Estimated by a model fitted to DFT

| Formula | Space group | Case | Method | Remark | Result |
|---|---|---|---|---|---|
| ferroelectric orthorhombic HfO2 | - | Al at a Hf site next to As replacing a Hf atom | surrogate HSE06 | shallow levels aren't counted | transition level above valence band (-2/-4) 4.96 eV |
| wurtzite GaN | P63mc | nearest-neighbor pair of W replacing a Ga atom and C in place of one N atom | ML-estimated HSE06 | shallow levels aren't counted | ε(+2/+1) referenced to the valence band edge 1.9 eV |
| wurtzite AlN | P63mc | silver replacing an aluminum atom next to a N_i interstitial | ML-estimated HSE06 | shallow levels aren't counted | -3/-5 level relative to the VBM 5.57 eV |
| diamond-cubic Ge | - | nearest-neighbour configuration of the Zr-on-Ge substitution and substitutional In on the Ge site | surrogate HSE06 | shallow levels aren't counted | position of the 0/-1 level above the VBM 0.18 eV |
| 3C-SiC | - | Be on Si's site next to Cl on C's site | ML-predicted HSE06 | shallow levels aren't counted | transition level above valence band (+1/-1) 2.22 eV |
| hexagonal La2O3 | P-3m1 | O vacancy directly beside Cd substituting for La | ML-HSE06 | shallow levels aren't counted | E(0/-1) − E_VBM 4.02 eV |